# Predictions of a model fitted to DFT for possibly hypothetical materials

Task: estimate the ML-r²SCAN+rVV10 result for monoclinic P2O5 (space group P21/m) (remark: without LO-TO splitting).
Answer: top optical phonon 1419 cm-1

Task: estimate the ML-r2SCAN result for Rb4K2CuSi2O8 (space group P42/mnm).
Answer: mean electron mass 21.5 m_e

Q: What does ML-r2SCAN give for Ca2Mg3AgAs4 (space group P-3m1)?
A: The predicted band gap is 0.00 eV.

Q: What does ML-r²SCAN+rVV10 with HSE06 band edges give for Pb(001) in contact with SiO2(101) (α-cristobalite structure)?
A: The electron barrier is 3.37 eV.

Q: What does ML-r²SCAN+U give for monoclinic V4MgBaGe2O16 (space group Pm)?
A: The shear modulus is 41.4 GPa.

Task: estimate the ML-r2SCAN result for orthorhombic Ga5PdBa2 (space group Cmcm).
Answer: predicted band gap 0.00 eV

Task: estimate the ML-r2SCAN result for rhombohedral Ni7Co24Al4MnTi28 (space group R-3m).
Answer: plasma frequency 2.26 eV

Q: What does ML-r²SCAN+rVV10 give for amorphous Si42B41P17 oxide (remark: a learned potential made the glass)?
A: The formation energy is -2.66 eV/atom.

Task: estimate the ML-RPBE result for the (103) surface of CaMg8Pd4 (space group I4/mmm).
Answer: adsorption energy of N by RPBE -0.39 eV

Task: estimate the ML-r2SCAN result for melt-quenched amorphous silicon magnesium germanium zirconium oxide (Mg/(Si+Mg+Ge+Zr) = 0.26, Ge/(Si+Mg+Ge+Zr) = 0.13, Zr/(Si+Mg+Ge+Zr) = 0.07) (remark: a learned potential made the glass).
Answer: static dielectric constant 6.60

Task: estimate the ML-HSE06 result for monoclinic C3H5KO4 (space group P21/c).
Answer: predicted band gap 6.91 eV

Task: estimate the ML-HSE06 result for Ni_{Al} in rhombohedral YAl3B4O12 (space group R32) (remark: further charges may be stable).
Answer: transition level above valence band (0/-1) 1.59 eV

Q: What does ML-HSE06 give for monoclinic C14H15BrN2O2 (space group C2)?
A: The predicted band gap is 4.26 eV.

Task: estimate the ML-r2SCAN result for RuGa on ZnSe(001).
Answer: interface energy 0.86 J/m²

Q: What does ML-r²SCAN+D3 give for melt-quenched amorphous Se-Te-Si-As (26 at.% Te, 19 at.% Si and 14 at.% As, balance Se) (remark: a learned potential made the glass)?
A: The formation energy is -0.15 eV/atom.

Q: What does ML-r²SCAN+rVV10 give for monoclinic NaAsSeS (space group Pm) (calculated at 300 K)?
A: The isotopically pure lattice thermal conductivity is 1.82 W/(m K).